Surrogate-model predictions for possibly hypothetical materials (not calculations)

monoclinic LiMn2Cr2BiO8 (Cm, monoclinic) by ML-DFT-HSE06 -> ε_inf 5.32
Fd-3m Si(100) on Pna21 CdP2(110), fit 3 by ML-r2SCAN+rVV10 with HSE06 band edges -> VBO (Si relative to CdP2) 0.53 eV
amorphous SiZrOxNy (Si:Zr = 62:38, O:N = 75:25) by ML-r2SCAN+rVV10 (remark: a learned potential made the glass) -> density (d) 3.67 g/cm^3
Rh2Ge/F-terminated diamond (110) interface by ML-r2SCAN with HSE06 band edges (remark: this method failed a lab check) -> n-SBH 1.00 eV